# Estimates from a network trained on simulations for possibly hypothetical materials

We ran ML-r2SCAN on a crystalline Hf3SiN4/SiO2 stack (remark: a learned potential made the glass) and found that its work of separation with slabs frozen at the interface geometry is 0.89 J/m2.
We ran ML-r2SCAN+rVV10 with HSE06 band edges on P-43m Cu3VS4(110) on Pm-3m CsHgF3(110) and found that its Ev(Cu3VS4) - Ev(CsHgF3) is 1.40 eV.
When Fm-3m CaF2(111) on I-42d CuInS2(110) is calculated with ML-r2SCAN+rVV10 with HSE06 band edges, the Ev(CaF2) - Ev(CuInS2) is -4.84 eV.
When a Mg3Tc/HfO2 stack is calculated with ML-r2SCAN (remark: a learned potential made the glass; this method failed a lab check), the EWF is 3.28 eV.
We ran ML-r2SCAN+rVV10 on amorphous Hf52B48 oxynitride with 11% N (remark: a learned potential made the glass) and found that its formation energy relative to the pure elements is -2.98 eV/atom.
We ran ML-r2SCAN+rVV10 with HSE06 band edges on CuZn(110)/monolayer PdS2 (remark: this method failed a lab check) and found that its n-type Schottky barrier height is 0.60 eV.
When the (111) Cr3Ni3Pd surface (space group P4/mmm, No. 123) is calculated with ML-r2SCAN, the work function Φ is 4.33 eV.
We ran ML-r2SCAN+rVV10 on Rb2Li2PaS4 (space group C2/m, No. 12) and found that its CBM effective mass is 5.9 m_0.